Estimates, from a fitted model

Columns: ML-estimated phonon thermal conductivity [W/m·K]; ML-estimated Vickers hardness [GPa]; ML-estimated CTE [×10⁻⁶ K⁻¹]; ML-estimated bulk modulus K [GPa]
LaPt$_{0.7}$Ge$_{3.3}$ 2.87, 3.5, 13.4, 99
Nb$_{0.688}$Ta$_{0.172}$CoSb 3.25, 7.0, 9.3, 149
Sb4S7Ge 1.03, 1.1, 16.2, 30.1